Estimates, from a fitted model

# ML-estimated direct gap [electron volts]; ML-estimated melting point [K]
BiSi 0.96, 792
K₆Sn₂S₆O 3.47, 1010
MoTeS₄ 1.56, 840
Al₇ZnSb₃Te₇ 1.63, 1241
K₂TeNi₂ (P3̄m1, trigonal) 1.46, 1022
Cd0.97Cu0.03O (Fm-3m) 2.11, 1575
GdAg0.4Cs0.6O2 3.82, 1741
Yb₂Tl₂S₃O (C2/c, monoclinic) 1.18, 1371